Predictions of a model fitted to DFT (not first-principles results):

Ho on Cd's site in Cd4SeS3 in Pmn21 (in the growth that favours it most) was studied in ML-r2SCAN+rVV10 with HSE06 band edges (remark: further charges may be stable), where its E_form (EF at midgap) equals 0.34 eV.

Within ML-r2SCAN with HSE06 band edges, a zinc interstitial in Ba3YAl2O8 in P2/c, monoclinic (at the defect's most favorable μ limit) (remark: further charges may be stable) is found to have an E_form (EF at midgap) of 1.47 eV.

Scandium incorporated on the sodium sublattice in NaPbB5O9 in P21/c, monoclinic (at the defect's most favorable μ limit) was studied in ML-r2SCAN with HSE06 band edges (remark: further charges may be stable), where its E_form (EF at midgap) equals 1.51 eV.

Sodium on the zinc site in NaZnP in P4/nmm, tetragonal (at the defect's most favorable μ limit) was studied in ML-r2SCAN with HSE06 band edges (remark: further charges may be stable), where its E_form (EF at midgap) equals 0.10 eV.